La₀.₅₉Ta₀.₃₂Bi₀.₀₉O₁.₈₂ glass by ML-r²SCAN+rVV10 (remark: a learned potential made the glass) -> mass density (ρ) 7.17 g cm⁻³
Ba10ZrTeBr6O24 [P21/m], K on Ba's site, in the growth that favours it most by ML-r²SCAN with HSE06 band edges (remark: further charges may be stable) -> formation energy with the Fermi level at midgap -0.47 eV
Zr₄CP₂N [No. 164] by ML-hybrid DFT (HSE06) -> predicted electronic band gap 0.00 eV
GaRhY₄ [No. 216], one gallium and one rhodium atom with their lattice sites swapped, charge: 0 by ML-DFT (r2SCAN) -> ΔE for site exchange of a nearby atom pair 1.09 eV
CuPd(110)/rutile-structured SiO₂(110) by ML-r²SCAN+rVV10 with HSE06 band edges -> barrier height ΦBn 3.72 eV
Sr3BO6 [P21/c] by ML-r²SCAN and HSE06 -> static dielectric constant ε0 11.2
VAt₂ [No. 164], temperature: 300 K by ML-r²SCAN+rVV10 -> isotopically pure lattice thermal conductivity 5.2 W m⁻¹ K⁻¹
C₁₅H₁₁ClS₄ [No. 4] by ML-hybrid DFT (HSE06) -> predicted electronic band gap 2.62 eV
Na6MgGe2 [C2/m] by ML-DFT (r2SCAN) -> bare plasma frequency ωpl 1.41 eV
Si₀.₅₉B₀.₃₄Zr₀.₀₇O₁.₈₃ glass by ML-r²SCAN+rVV10 (remark: a learned potential made the glass) -> mass density (ρ) 2.28 g cm⁻³
NiHfTe [No. 216], N replacing Te (N_Te), in the growth environment that most promotes this defect by ML-r²SCAN with HSE06 band edges (remark: further charges may be stable) -> formation energy with the Fermi level at midgap 5.05 eV
Pd₄Ag₂Sm (015) [No. 71] by ML-DFT (r2SCAN) -> surface energy 1.31 J/m^2
I4/mcm W5Si3(100) on Fd-3m Si(111) by ML-r²SCAN+rVV10 (remark: this method failed a lab check) -> work of separation 2.79 J/m^2
C2/m Ga₂O₃(100) on I4̄2d CuGaS₂(103) by ML-r²SCAN+rVV10 (remark: this method failed a lab check) -> work of separation 0.56 J/m^2
V₂RuO₅ (001) [No. 2], from the bulk band edges by ML-DFT (r2SCAN) -> ionisation energy 4.53 eV
Sr₄Ba₃O₇ [No. 12] by ML-hybrid DFT (HSE06) -> predicted electronic band gap 4.01 eV